Output of a DFT surrogate for real and hypothetical materials (not calculations):

## Sr2In2O2S3 in C2/m, S on O's site, in the growth that favours it most
ML-r2SCAN with HSE06 band edges results
remark: further charges may be stable
formation energy with Fermi level in mid gap: 1.4 eV

## MgSn2O5 in C2/c, Li_Mg defect
ML-HSE06 hybrid DFT results
remark: further charges may be stable
transition level above valence band (0/-1): 0.9 eV

## Ca2PaPuN4 in P2/m
ML-r2SCAN meta-GGA results
estimated band gap: 0.0 eV

## ScPd3 (110) (Pm-3m) grown on GaN (11-20) (P6_3mc)
ML-r2SCAN+rVV10 results
remark: this method failed a lab check
work of separation: 2.3 J/m²

## RbAuS3 (20-1) surface in C2/c
an ML model of the study of adsorption in HSE06 (starting from r2SCAN+rVV10's structures) results
adsorption energy of CO by HSE06: -0.1 eV

## non-crystalline (SiO2)0.717(B2O3)0.104(GeO2)0.127(Ta2O5)0.052
ML-r2SCAN meta-GGA results
remark: a learned potential made the glass
static dielectric constant: 4.6

## BaMg2Ir (011) surface in Cmcm
ML-RPBE results
adsorption energy of H by RPBE: -0.5 eV

## Bi2GeS4 in R-3m
ML-r2SCAN+rVV10 results
shear modulus: 24 GPa